Cr(CsH4)4 [P4_2/nmc] was studied in ML-r2SCAN+rVV10, where its saturation magnetization equals 0.05 T. Within ML-r2SCAN+rVV10, Ce5Pr3Zr3V2O26 [C2/m] (remark: 4f moments left out) is found to have a saturation magnetization of 0.01 T. BiCuNiO4 [Imma] was studied in ML-r²SCAN, where its saturation magnetization equals 0.01 T. Mn(BF4)F2 [C2/m] was studied in ML-r2SCAN+rVV10, where its saturation magnetization equals 0.42 T.